Machine-learning estimates, not calculations

HfZrO4 (Pc), lutetium atom occupying a hafnium site beside arsenic at an oxygen site, an ordered alloy | ML-estimated HSE06 | binding energy of the complex formed via As_O(+1) + Lu_Hf(-1) → As_O–Lu_Hf(0): 0.34 eV
monoclinic HfO2 (P21/c), empty Hf lattice site adjacent to the I_O substitutional defect | ML-predicted HSE06 | binding energy (positive if they attract) (Fermi level at the conduction band's bottom): 2.59 eV
low quartz (SiO2), Fe on Si's site next to interstitial C | ML-estimated HSE06 | binding energy (positive if they attract) (between neutral defects): 3.41 eV
rutile germanium oxide (P4₂/mnm, No. 136), defect pair of a vanadium interstitial defect and a lithium interstitial defect | ML-predicted HSE06 | binding energy (positive if they attract) (between neutral defects): 0.67 eV
zinc-blende SiGe (F-43m), Nb on Si's site next to interstitial Li, an ordered alloy | ML-predicted HSE06 | energy gain upon Nb_Si(-1) + Li_i(+1) → Nb_Si–Li_i(0): 0.65 eV
ZrSiO4 (I41/amd), niobium substituting for zirconium beside niobium on the zirconium site | ML-HSE06 | binding energy (Fermi level at mid-gap): -0.2 eV
monoclinic Ga2O3, Sb_Ga-Cr_i complex | ML-HSE06 | Fermi-level-dependent binding energy at the host's own trapped hole's level: -1.9 eV
4H-SiC, H at an interstitial site with I at a site normally held by C as its nearest neighbour | ML-estimated HSE06 | complex binding energy for total charge 0: 1.31 eV